Estimated by a model fitted to DFT

With ML-hybrid DFT (HSE06), we obtain for the Fe–Ga complex (Fe_Zr–Ga_Hf) in ordered Hf0.5Zr0.5O2 [Pc, No. 7] (ordered alloy phase) a complex binding energy for neutral defects (energy released on pairing) of 0.45 eV.

With ML-estimated hybrid DFT (HSE06), we obtain for the Si–Te complex (Si_Ge–Te_Ge) in germanium a complex binding energy for neutral defects (energy released on pairing) of -0.08 eV.

Calculations on diffusion of C-site vanadium via C vacancies in rock salt titanium carbide [Fm-3m, No. 225] with ML-DFT (r2SCAN) yield a migration barrier of 4.57 eV.

With estimated hybrid DFT (HSE06), we obtain for the Ge–N complex (Ge_Si–N_i) in alpha-quartz silica (remark: shallow levels aren't counted) a trap level Et − Ev (-1/0) of 3.74 eV.

With surrogate DFT (r2SCAN), we obtain for B migration by the interstitial mechanism in C [Fd-3m] (diamond-cubic, charge -2) a migration barrier of 2.74 eV.

With ML-hybrid DFT (HSE06), we obtain for the Fe–Ge complex (Fe_Al–Ge_Al) in theta-alumina a complex binding energy for Fermi energy at the conduction band edge (energy released on pairing) of -0.26 eV.

With ML-predicted hybrid DFT (HSE06), we obtain for the Mo–Sr complex (Mo_In–Sr_In) in bixbyite indium oxide a complex binding energy for Mo_In^{+3} + Sr_In^{-1} -> (Mo_In-Sr_In)^{+2} (energy released on pairing) of 1.35 eV.

Calculations on Nb migration by the interstitial mechanism in GeO2 [P42/mnm] (rutile, charge +2) with ML-estimated DFT (r2SCAN) yield a migration barrier of 1.76 eV.

With estimated hybrid DFT (HSE06), we obtain for the Fe–Ti complex (Fe_Hf–Ti_Hf) in monoclinic hafnium oxide [P2_1/c, No. 14] a complex binding energy for neutral defects (energy released on pairing) of 0.11 eV.

Calculations on the Ba–vacancy complex (Ba_Zn–V_Se) in zinc selenide with ML-estimated hybrid DFT (HSE06) yield a complex binding energy for Ba_Zn^{0} + V_Se^{-2} -> (Ba_Zn-V_Se)^{-2} (energy released on pairing) of 1.05 eV.

With surrogate hybrid DFT (HSE06), we obtain for Zr-site W adjacent to vanadium in an interstitial position in monoclinic zirconia [P2_1/c, No. 14] a complex binding energy for W_Zr^{+1} + vanadium_i^{+2} -> (W_Zr-vanadium_i)^{+3} (energy released on pairing) of 0.02 eV.

Calculations on the F–Ta complex (F_S–Ta_W) in 2H-tungsten disulfide with ML-hybrid DFT (HSE06) (remark: shallow levels aren't counted) yield a trap level Et − Ev (-1/0) of 1.22 eV.

Calculations on the Ca–N complex (Ca_Ga–N_i) in gallium nitride with estimated hybrid DFT (HSE06) yield a complex binding energy for Ca_Ga^{-1} + N_i^{+1} -> (Ca_Ga-N_i)^{0} (energy released on pairing) of 0.91 eV.

Calculations on the In–Se complex (In_C–Se_Si) in 4H-silicon carbide with ML-estimated hybrid DFT (HSE06) (remark: shallow levels aren't counted) yield a trap level Et − Ev (0/+1) of 2.51 eV.

Calculations on the Ca–Sr complex (Ca_La–Sr_La) in A-lanthanum oxide with surrogate hybrid DFT (HSE06) yield a complex binding energy for Ca_La^{0} + Sr_La^{0} -> (Ca_La-Sr_La)^{0} (energy released on pairing) of 0.66 eV.

Calculations on the Al–P complex (Al_Sc–P_Sc) in C-type scandium oxide with ML-hybrid DFT (HSE06) yield a complex binding energy for Al_Sc^{0} + P_Sc^{+2} -> (Al_Sc-P_Sc)^{+2} (energy released on pairing) of 0.53 eV.